Neural-network predictions for materials that may not exist:

When Rb2Sn2S3 [P21/c] is calculated with ML-r²SCAN+rVV10, the vibrational Helmholtz free energy at 600 K is -209 meV atom⁻¹.
When cubic Si(100) covered by cubic BaSnO₃(110) is calculated with ML-r²SCAN+rVV10, the potential step due to the interface dipole is -0.51 eV.